ML estimates (not calculations):

[ML-HSE06 + SOC] AlAs/Cd0.5625Hg0.4375Se heterojunction grown on InP(001) (remark: this method failed a lab check): valence band offset E_v(first layer) − E_v(second layer) = 0.05 eV
[ML-HSE06 + SOC] Zn0.375Cd0.625S/Al0.5625Ga0.4375As0.125Sb0.875 on GaAs(001) (remark: this method failed a lab check): valence band offset E_v(first layer) − E_v(second layer) = -2.20 eV
[ML-HSE06 + SOC] Si0.0625Ge0.9375/Al0.3125Ga0.6875As0.8125P0.1875 on Si0.875Ge0.125(001) (remark: this method failed a lab check): valence band offset E_v(first layer) − E_v(second layer) = 0.82 eV
[ML-HSE06 + SOC] Ga0.4375In0.5625As/In0.1875Al0.8125As0.875Sb0.125 heterojunction grown on In0.25Al0.75As(001) (remark: this method failed a lab check): valence band offset E_v(first layer) − E_v(second layer) = 0.32 eV
[ML-HSE06 + SOC] Mg0.375Cd0.625Te/MgTe heterojunction grown on InSb(110) (remark: this method failed a lab check): valence band offset E_v(first layer) − E_v(second layer) = 0.44 eV
[ML-HSE06 + SOC] Al0.25In0.75As/Al0.375In0.625As heterojunction grown on Ge(110) (remark: this method failed a lab check): valence band offset E_v(first layer) − E_v(second layer) = 0.12 eV
[ML-HSE06 + SOC] In0.1875Al0.1875Ga0.625As/ZnTe heterojunction grown on AlAs(001) (remark: this method failed a lab check): valence band offset E_v(first layer) − E_v(second layer) = -0.36 eV
[ML-HSE06 + SOC] GaSb0.5625As0.4375/In0.625Al0.375As0.75P0.25 heterojunction grown on GaSb(001) (remark: this method failed a lab check): valence band offset E_v(first layer) − E_v(second layer) = 0.59 eV
[ML-HSE06 + SOC] In0.125Ga0.875As0.8125P0.1875/AlAs heterojunction grown on GaAs(001) (remark: this method failed a lab check): valence band offset E_v(first layer) − E_v(second layer) = 0.54 eV
[ML-HSE06 + SOC] Ga0.8125In0.1875N/Zn0.75Cd0.25O heterojunction grown on GaN(0001) (remark: this method failed a lab check): valence band offset E_v(first layer) − E_v(second layer) = -0.01 eV
[ML-HSE06 + SOC] Ga0.5625Al0.4375As/In0.125Al0.875As0.9375Sb0.0625 heterojunction grown on In0.375Ga0.625P(001) (remark: this method failed a lab check): valence band offset E_v(first layer) − E_v(second layer) = 0.04 eV
[ML-HSE06 + SOC] In0.0625Ga0.9375As0.75P0.25/Hg0.3125Mg0.6875S0.625Te0.375 heterojunction grown on GaAs(110) (remark: this method failed a lab check): valence band offset E_v(first layer) − E_v(second layer) = 0.34 eV
[ML-HSE06 + SOC] MgTe/CdTe0.875S0.125 heterojunction grown on CdTe(001) (remark: this method failed a lab check): valence band offset E_v(first layer) − E_v(second layer) = -0.60 eV
[ML-HSE06 + SOC] Al0.625In0.375P/GaP0.4375As0.5625 heterojunction grown on InP(001) (remark: this method failed a lab check): valence band offset E_v(first layer) − E_v(second layer) = -0.63 eV
[ML-HSE06 + SOC] Sn0.03125Si0.96875/Al0.625Ga0.375As0.75Sb0.25 heterojunction grown on GaAs0.4375P0.5625(110) (remark: this method failed a lab check): valence band offset E_v(first layer) − E_v(second layer) = -0.36 eV
[ML-HSE06 + SOC] Ga0.625In0.375As/In0.125Ga0.875As0.8125Sb0.1875 heterojunction grown on AlAs(001) (remark: this method failed a lab check): valence band offset E_v(first layer) − E_v(second layer) = -0.19 eV
[ML-HSE06 + SOC] GaAs0.6875Sb0.3125/In0.4375Al0.0625Ga0.5As0.875Sb0.125 on AlP0.75Sb0.25(001) (remark: this method failed a lab check): valence band offset E_v(first layer) − E_v(second layer) = 0.12 eV
[ML-HSE06 + SOC] In0.5Ga0.5As0.75Sb0.25/Al0.75Ga0.25As0.625Sb0.375 heterojunction grown on InP(110) (remark: this method failed a lab check): valence band offset E_v(first layer) − E_v(second layer) = 0.32 eV
[ML-HSE06 + SOC] Al0.6875In0.3125Sb/Al0.375Ga0.625As0.4375Sb0.5625 heterojunction grown on GaSb(110) (remark: this method failed a lab check): valence band offset E_v(first layer) − E_v(second layer) = 0.15 eV
[ML-HSE06 + SOC] GaP0.625As0.375/AlAs0.3125P0.1875Sb0.5 heterojunction grown on InP(001) (remark: this method failed a lab check): valence band offset E_v(first layer) − E_v(second layer) = 0.14 eV
[ML-HSE06 + SOC] Cd0.8125Mg0.1875S0.8125Te0.1875/In0.25Al0.75As0.75Sb0.25 on InAs(110) (remark: this method failed a lab check): valence band offset E_v(first layer) − E_v(second layer) = -1.03 eV
[ML-HSE06 + SOC] InP/Hg0.5Zn0.5S0.3125Se0.6875 heterojunction grown on InP(001) (remark: this method failed a lab check): valence band offset E_v(first layer) − E_v(second layer) = 0.10 eV
[ML-HSE06 + SOC] Ga0.6875In0.3125As/AlSb heterojunction grown on GaSb(001) (remark: this method failed a lab check): valence band offset E_v(first layer) − E_v(second layer) = 0.06 eV
[ML-HSE06 + SOC] Ga0.375In0.625P/In0.125Al0.1875Ga0.6875As heterojunction grown on Ge(001) (remark: this method failed a lab check): valence band offset E_v(first layer) − E_v(second layer) = -0.36 eV